# A fitted model's guesses (not calculations)

orthorhombic AlW3Mn4 [Pmmm, No. 47], (001) face by ML-RPBE => ΔE_N (RPBE) -1.48 eV
cubic ScKCs2F6 [Fm-3m, No. 225] by ML-HSE => predicted energy gap 9.26 eV
CdSe(110) (F-43m) deposited on LaRhO3(100) (Pnma), fit 3 by ML-r2SCAN+rVV10 (remark: this method failed a lab check) => work per unit area to separate the interface into two free surfaces 1.21 J m-2
Ce(001) on an orthorhombic perovskite-structured LaScO3(001) substrate by ML-r2SCAN+rVV10 with HSE06 band edges => ΦBn 1.30 eV
cubic IrAuPdZr [F-43m, No. 216] by ML-r²SCAN => predicted energy gap 0.00 eV
monoclinic HoSO5H [P21/c, No. 14] by ML-r²SCAN => effective mass (holes) 5.8 m_e
cubic Pd4TiSc3Sb4 [P-43m, No. 215] by ML-r²SCAN => formation energy from the elements -0.99 eV/atom
hexagonal CaPt [P63/mmc, No. 194] by ML-r²SCAN (remark: without LO-TO splitting) => maximum zone-center phonon frequency (no LO-TO splitting) 216 1/cm
Na7NiSn2C14O16 [P21/c], (10-1) surface by ML-r²SCAN => ionization energy 4.93 eV
monoclinic FeCl2 [C2/m, No. 12] by ML-r2SCAN+U+rVV10 and HSE06 => static dielectric constant κ 6.10
orthorhombic Sn2CaSrP2O10 [Pnma, No. 62] by ML-HSE => predicted energy gap 4.20 eV
In0.6875Ga0.3125As0.75P0.25/AlAs0.1875Sb0.8125 interface grown on In0.25Ga0.75Sb(001) by ML-HSE06 with spin–orbit coupling (remark: this method failed a lab check) => CBO (second layer relative to the first layer) 1.17 eV